Estimates from a network trained on simulations (not simulated directly):

Calculations on a (201) slab of NaFe4Au2 (No. 136) with ML-r2SCAN yield a surface energy γ of 1.13 J m-2.